At the ML-r²SCAN+rVV10 level, rhombohedral cesium yttrium sulfide CsYS2 (space group R-3m) shows an energy offset between the first and second valence bands of 0.000 eV.
According to ML-r²SCAN+U and HSE06, Sr3Mn3SiO9 (space group R-3m) has a n_max − n_min of 0.121.
At the ML-r²SCAN+rVV10 shifted to the HSE06 gap level, LiLuZnSe3 (space group P-1) shows a long-wavelength refractive-index anisotropy of 0.079.
At the ML-DFT-r2SCAN level, trigonal ordered KNbSe0.5Te1.5 (space group P3m1) (T/K = 300) shows a median mean free path (MFP) of heat-conducting phonons of 22.5 nm.
According to ML-DFT-r2SCAN, triclinic yttrium tantalum oxide Y11Ta3O24 (space group P1) has a maximum e_33 over all directions of 0.97 C/m2.
At the ML-DFT-r2SCAN level, tetragonal intermetallic ZrNiPd2 (space group P4/mmm) shows an E_form (SOC) of -0.65 eV atom⁻¹.
According to ML-r²SCAN+rVV10 with HSE06 band edges, aluminum phosphide (110)/lanthanum oxyorthosilicate (10-1) has a ΔE_c (film relative to the substrate) of -1.63 eV.
At the ML-DFT-r2SCAN level, a neutral Na vacancy in Na3VO4 (space group C2/c) (Na-rich) shows a formation energy without structural relaxation of 5.3 eV.